Learned estimates of DFT results for possibly hypothetical materials.

With ML-r2SCAN+rVV10 with HSE06 band edges, we obtain for the Fm-3m Pd (100)/Pnma InSbS3 (001) contact (remark: this method failed a lab check) an electron barrier height of 0.64 eV.